Surrogate-model predictions

When the Be_C-P_Si pair in 4H-SiC is calculated with surrogate HSE06, the binding energy (Fermi level at the valence band's top) is 0.82 eV.
We ran ML-estimated HSE06 on an interstitial Co atom directly beside interstitial Be in wurtzite GaN (P63mc) (remark: shallow levels aren't counted) and found that its energy of the +4/+3 transition above the valence band top is 0.65 eV.
When vacancy-mediated W_Ga (V_Ga partner) carrying total charge 0 in Ga2O3 (β-phase) is calculated with ML-r2SCAN, the migration barrier is 3.08 eV.
We ran estimated HSE06 on the Y_Zn-Cr_i pair in zinc-blende ZnS (F-43m) and found that its equilibrium binding energy at mid-gap is -0.17 eV.
We ran ML-estimated HSE06 on Sc on Hf's site next to W on Hf's site in polar orthorhombic HfO2 and found that its complex binding energy for total charge +1 is 0.47 eV.
We ran ML-predicted HSE06 on substitutional Ga on the Ge sublattice paired with a Fe atom at an interstitial site in diamond-cubic Ge (Fd-3m) and found that its equilibrium binding energy at the conduction band's bottom is 0.2 eV.
We ran surrogate HSE06 on a nearest-neighbor pair of a Li interstitial and La in place of one Al atom in corundum (Al2O3) and found that its complex binding energy, La_Al(0) + Li_i(-1) → La_Al–Li_i(-1) is 0.82 eV.
When Cl at a N site next to a S atom occupying a N site in c-BN is calculated with ML-HSE06 (remark: shallow levels aren't counted), the position of the +3/+1 level above the VBM is 4.1 eV.
When Si occupying one As site in the first coordination shell of a single Al atom replacing B in cubic BAs (F-43m) is calculated with ML-estimated HSE06, the energy gain upon Al_B(0) + Si_As(-1) → Al_B–Si_As(-1) is -0.18 eV.
When C_O + V_O complex with charge -2 in In2O3 (bixbyite) is calculated with estimated HSE06, the migration energy is 2.61 eV.
When iron on the zinc site beside arsenic in place of one zinc atom in zinc-blende ZnSe is calculated with surrogate HSE06, the binding energy of the neutral pair is 0.22 eV.
We ran ML-HSE06 on an iron atom occupying a zirconium site next to potassium in place of one zirconium atom in monoclinic ZrO2 (remark: shallow levels aren't counted) and found that its -2/-3 charge-state transition energy above the VBM is 2.22 eV.
When interstitial Te carrying total charge +2 in HfSiO4 (zircon-type) is calculated with ML-predicted r2SCAN, the migration barrier is 1.01 eV.
We ran ML-predicted HSE06 on Mo on the La site next to Ta on the Al site in rhombohedral LaAlO3 (R-3c) and found that its Fermi-level-dependent binding energy at mid-gap is 0.1 eV.
When rhenium substituting for silicon next to an extra, interstitial fluorine atom in α-quartz SiO2 (P3221) is calculated with ML-estimated HSE06, the binding energy of the -1 complex is 0.68 eV.
When Pt_Ag + V_Ag complex in fcc Ag is calculated with ML-predicted r2SCAN, the migration barrier is 0.9 eV.